Neural-network predictions for known or invented materials (not calculations):

ML-r2SCAN+rVV10 run on amorphous Ge61Hf25Zr14 oxide (remark: a learned potential made the glass) finished: modulus of elasticity = 83 GPa
ML-r2SCAN+rVV10 run on amorphous Sb20Ge21In32Te27 (remark: a learned potential made the glass) finished: modulus of elasticity = 37 GPa
ML-r2SCAN+rVV10 run on glassy 49.1ZnO–36.6GeO2–14.3B2O3 (mol%) (remark: a learned potential made the glass) finished: modulus of elasticity = 71 GPa
ML-r2SCAN+rVV10 run on glassy 57.5B2O3–36.2SrO–6.3ZrO2 (mol%) (remark: a learned potential made the glass) finished: modulus of elasticity = 52 GPa
ML-r2SCAN+rVV10 run on amorphous Se77Al15Zn8 oxide (remark: a learned potential made the glass) finished: modulus of elasticity = 41 GPa
ML-r2SCAN+rVV10 run on glassy As11Te55S34 (remark: a learned potential made the glass) finished: modulus of elasticity = 17 GPa
ML-r2SCAN+rVV10 run on glassy 69.6SiO2–21.7TiO2–8.7B2O3 (mol%) (remark: a learned potential made the glass) finished: modulus of elasticity = 55 GPa
ML-r2SCAN+rVV10 run on glassy 70.3ZrO2–9.9Y2O3–19.8MgO (mol%) (remark: a learned potential made the glass) finished: modulus of elasticity = 134 GPa
ML-r2SCAN+rVV10 run on amorphous Ba74Cu26 oxide (remark: a learned potential made the glass) finished: modulus of elasticity = 40 GPa
ML-r2SCAN+rVV10 run on amorphous Cu51Sn49 oxynitride with 48% N (remark: a learned potential made the glass) finished: modulus of elasticity = 94 GPa
ML-r2SCAN+rVV10 run on amorphous Sn13Ge57Te30 (remark: a learned potential made the glass) finished: modulus of elasticity = 45 GPa
ML-r2SCAN+rVV10 run on glassy Ta48Ge28S24 (remark: a learned potential made the glass) finished: modulus of elasticity = 114 GPa